Predictions of a model fitted to DFT for possibly hypothetical materials.

Co4IrAl5 (P4/mmm)
functional: ML-r2SCAN meta-GGA
estimated band gap: 0.00 eV

amorphous HfO2 with a crystalline Ti3MoN4 metal gate
functional: ML-r2SCAN meta-GGA
remark: a learned potential made the glass; this method failed a lab check
effective work function: 3.76 eV

melt-quenched amorphous Ge39Si6S55
functional: ML-r2SCAN+D3
remark: a learned potential made the glass
formation energy: -0.27 eV/atom

ordered Na0.5Li0.5FeSe2 (Pn-3)
functional: ML-HSE06 hybrid DFT
estimated band gap: 2.04 eV